Q: What does ML-HSE06 with spin–orbit coupling give for an Al0.5625Ga0.4375P/Al0.1875Ga0.8125As0.75Sb0.25 heterostructure on InAs(001) (remark: this method failed a lab check)?
A: The Ec(Al0.1875Ga0.8125As0.75Sb0.25) - Ec(Al0.5625Ga0.4375P) is 0.03 eV.

Q: What does ML-HSE06 with spin–orbit coupling give for an Al0.4375Ga0.5625Sb/AlSb heterostructure on AlP0.25Sb0.75(110) (remark: this method failed a lab check)?
A: The Ec(AlSb) - Ec(Al0.4375Ga0.5625Sb) is -0.03 eV.

Q: What does ML-HSE06 with spin–orbit coupling give for a MgS0.4375Se0.5Te0.0625/Zn0.8125Cd0.1875Se heterostructure on InP(001) (remark: this method failed a lab check)?
A: The Ec(Zn0.8125Cd0.1875Se) - Ec(MgS0.4375Se0.5Te0.0625) is -0.73 eV.

Task: estimate the ML-HSE06 with spin–orbit coupling result for an In0.125Ga0.875As0.1875P0.8125/Al0.25Ga0.75P heterostructure on GaP(110) (remark: this method failed a lab check).
Answer: Ec(Al0.25Ga0.75P) - Ec(In0.125Ga0.875As0.1875P0.8125) 0.03 eV

Q: What does ML-HSE06 with spin–orbit coupling give for In0.125Ga0.875As0.1875Sb0.8125/ZnTe on GaSb(001) (remark: this method failed a lab check)?
A: The Ec(ZnTe) - Ec(In0.125Ga0.875As0.1875Sb0.8125) is 0.89 eV.

Task: estimate the ML-HSE06 with spin–orbit coupling result for a MgS/In0.1875Al0.8125As0.1875Sb0.8125 heterostructure on In0.375Al0.625As(001) (remark: this method failed a lab check).
Answer: Ec(In0.1875Al0.8125As0.1875Sb0.8125) - Ec(MgS) -0.12 eV

Q: What does ML-HSE06 with spin–orbit coupling give for an AlSb/In0.25Al0.4375Ga0.3125As0.3125Sb0.6875 heterostructure on InP(001) (remark: this method failed a lab check)?
A: The Ec(In0.25Al0.4375Ga0.3125As0.3125Sb0.6875) - Ec(AlSb) is 0.03 eV.

Q: What does ML-HSE06 with spin–orbit coupling give for In0.4375Ga0.5625As0.9375Sb0.0625/In0.3125Al0.6875As on GaP(110) (remark: this method failed a lab check)?
A: The Ec(In0.3125Al0.6875As) - Ec(In0.4375Ga0.5625As0.9375Sb0.0625) is 0.16 eV.

Q: What does ML-HSE06 with spin–orbit coupling give for an In0.1875Al0.0625Ga0.75N/In0.1875Al0.8125N heterostructure on GaN(10−10) (remark: this method failed a lab check)?
A: The Ec(In0.1875Al0.8125N) - Ec(In0.1875Al0.0625Ga0.75N) is 0.66 eV.

Task: estimate the ML-HSE06 with spin–orbit coupling result for a GaN/Mg0.375Zn0.625O heterostructure on ZnO(0001) (remark: this method failed a lab check).
Answer: Ec(Mg0.375Zn0.625O) - Ec(GaN) 0.20 eV

Task: estimate the ML-HSE06 with spin–orbit coupling result for Zn0.75Mg0.25Se/ZnSe on Ge(001) (remark: this method failed a lab check).
Answer: Ec(ZnSe) - Ec(Zn0.75Mg0.25Se) -0.04 eV

Task: estimate the ML-HSE06 with spin–orbit coupling result for In0.0625Al0.9375As0.3125Sb0.6875/Al0.0625Ga0.9375Sb on ZnTe(110) (remark: this method failed a lab check).
Answer: Ec(Al0.0625Ga0.9375Sb) - Ec(In0.0625Al0.9375As0.3125Sb0.6875) -0.24 eV

Q: What does ML-HSE06 with spin–orbit coupling give for In0.375Ga0.625As0.375P0.625/AlAs0.3125Sb0.6875 on GaAs(001) (remark: this method failed a lab check)?
A: The Ec(AlAs0.3125Sb0.6875) - Ec(In0.375Ga0.625As0.375P0.625) is -0.01 eV.

Q: What does ML-HSE06 with spin–orbit coupling give for Ge0.9375Sn0.0625/GaAs on InP(001) (remark: this method failed a lab check)?
A: The Ec(GaAs) - Ec(Ge0.9375Sn0.0625) is 0.16 eV.

Q: What does ML-HSE06 with spin–orbit coupling give for GaAs0.5Sb0.5/In0.125Al0.875As0.5Sb0.5 on InP(001) (remark: this method failed a lab check)?
A: The Ec(In0.125Al0.875As0.5Sb0.5) - Ec(GaAs0.5Sb0.5) is 0.43 eV.

Q: What does ML-HSE06 with spin–orbit coupling give for an In0.3125Al0.1875Ga0.5N/Al0.25Ga0.75N heterostructure on ZnO(0001) (remark: this method failed a lab check)?
A: The Ec(Al0.25Ga0.75N) - Ec(In0.3125Al0.1875Ga0.5N) is 0.81 eV.

Q: What does ML-HSE06 with spin–orbit coupling give for GaSb0.5625P0.4375/Si0.78125Ge0.09375Sn0.125 on Si0.5Ge0.5(001) (remark: this method failed a lab check)?
A: The Ec(Si0.78125Ge0.09375Sn0.125) - Ec(GaSb0.5625P0.4375) is -0.41 eV.

Q: What does ML-HSE06 with spin–orbit coupling give for a GaAs0.6875Sb0.3125/Si heterostructure on GaAs(110) (remark: this method failed a lab check)?
A: The Ec(Si) - Ec(GaAs0.6875Sb0.3125) is -0.43 eV.

Task: estimate the ML-HSE06 with spin–orbit coupling result for an In0.9375Al0.0625As0.875Sb0.125/AlAs0.3125Sb0.6875 heterostructure on InP0.75Sb0.25(001) (remark: this method failed a lab check).
Answer: Ec(AlAs0.3125Sb0.6875) - Ec(In0.9375Al0.0625As0.875Sb0.125) 1.11 eV

Q: What does ML-HSE06 with spin–orbit coupling give for an In0.9375Ga0.0625As/In0.4375Al0.5625As heterostructure on AlAs0.5625Sb0.4375(001) (remark: this method failed a lab check)?
A: The Ec(In0.4375Al0.5625As) - Ec(In0.9375Ga0.0625As) is 0.78 eV.

Q: What does ML-HSE06 with spin–orbit coupling give for a GaAs0.5Sb0.5/GaAs heterostructure on In0.125Ga0.875As(001) (remark: this method failed a lab check)?
A: The Ec(GaAs) - Ec(GaAs0.5Sb0.5) is -0.23 eV.

Q: What does ML-HSE06 with spin–orbit coupling give for an Al0.125Ga0.875As/Al0.3125Ga0.6875As0.5625P0.4375 heterostructure on In0.5625Al0.4375P(001) (remark: this method failed a lab check)?
A: The Ec(Al0.3125Ga0.6875As0.5625P0.4375) - Ec(Al0.125Ga0.875As) is 0.19 eV.

Task: estimate the ML-HSE06 with spin–orbit coupling result for an In0.0625Al0.3125Ga0.625Sb/In0.1875Ga0.8125As0.6875Sb0.3125 heterostructure on InP(001) (remark: this method failed a lab check).
Answer: Ec(In0.1875Ga0.8125As0.6875Sb0.3125) - Ec(In0.0625Al0.3125Ga0.625Sb) -0.66 eV

Q: What does ML-HSE06 with spin–orbit coupling give for InAs0.625P0.375/InAs0.6875Sb0.3125 on Ge0.9Sn0.1(110) (remark: this method failed a lab check)?
A: The Ec(InAs0.6875Sb0.3125) - Ec(InAs0.625P0.375) is -0.14 eV.

Task: estimate the ML-HSE06 with spin–orbit coupling result for In0.25Ga0.75As/In0.6875Al0.125Ga0.1875As on GaAs(001) (remark: this method failed a lab check).
Answer: Ec(In0.6875Al0.125Ga0.1875As) - Ec(In0.25Ga0.75As) -0.12 eV

Task: estimate the ML-HSE06 with spin–orbit coupling result for a GaAs/Al0.5Ga0.5As0.5P0.5 heterostructure on Si(001) (remark: this method failed a lab check).
Answer: Ec(Al0.5Ga0.5As0.5P0.5) - Ec(GaAs) -0.06 eV

Task: estimate the ML-HSE06 with spin–orbit coupling result for ZnS0.75Te0.25/ZnS0.4375Te0.5625 on Si0.5Ge0.5(001) (remark: this method failed a lab check).
Answer: Ec(ZnS0.4375Te0.5625) - Ec(ZnS0.75Te0.25) 0.25 eV

Task: estimate the ML-HSE06 with spin–orbit coupling result for an InP/In0.0625Al0.5Ga0.4375As0.6875Sb0.3125 heterostructure on CdS0.125Se0.875(110) (remark: this method failed a lab check).
Answer: Ec(In0.0625Al0.5Ga0.4375As0.6875Sb0.3125) - Ec(InP) 0.38 eV

Task: estimate the ML-HSE06 with spin–orbit coupling result for an InP/In0.6875Ga0.3125As0.4375Sb0.5625 heterostructure on InAs(001) (remark: this method failed a lab check).
Answer: Ec(In0.6875Ga0.3125As0.4375Sb0.5625) - Ec(InP) -0.10 eV

Task: estimate the ML-HSE06 with spin–orbit coupling result for AlAs/GaP0.5Sb0.5 on AlP(001) (remark: this method failed a lab check).
Answer: Ec(GaP0.5Sb0.5) - Ec(AlAs) 0.22 eV

Task: estimate the ML-HSE06 with spin–orbit coupling result for Hg0.125Zn0.4375Cd0.4375S0.4375Te0.5625/In0.5625Al0.4375As0.875Sb0.125 on ZnTe(001) (remark: this method failed a lab check).
Answer: Ec(In0.5625Al0.4375As0.875Sb0.125) - Ec(Hg0.125Zn0.4375Cd0.4375S0.4375Te0.5625) -0.07 eV

Task: estimate the ML-HSE06 with spin–orbit coupling result for an In0.0625Al0.5Ga0.4375As/InP heterostructure on Ge(110) (remark: this method failed a lab check).
Answer: Ec(InP) - Ec(In0.0625Al0.5Ga0.4375As) -0.47 eV